Calculated results with some random noise added

approximate HSE06 gives the first-neighbour pair formed by substitutional C on the O site and interstitial H in monoclinic HfO2 a binding energy (positive if they attract) (C_O(+2) + H_i(+1) → C_O–H_i(+3)) of 1 eV.